Properties predicted by machine learning (not simulated directly)

Calculations on P9H13CuN4S4 [P-1, triclinic] with ML-r2SCAN+rVV10 yield an average electron effective mass of 14.9 m0. With ML-r2SCAN, we obtain for thallium manganese neptunium oxide (Tl2MnNpO6) [Fm-3m, cubic] an average electron effective mass of 3.3 m0. With ML-r2SCAN+rVV10, we obtain for SrCaTeSe [Pmmn] an average electron effective mass of 0.40 m0. Calculations on calcium hafnium titanium oxide (CaHfTi2O7) [P-1, triclinic] with ML-r2SCAN yield an average electron effective mass of 6.7 m0.